Within ML-r2SCAN+rVV10, a film of TiN(001) on PtCoO2(01−12) (remark: this method failed a lab check) is found to have a work of separation (WoS) of 2.16 J/m².

The (101) surface of Ti2V2Mo5 in P1 was studied in ML-r2SCAN, where its WF equals 3.84 eV.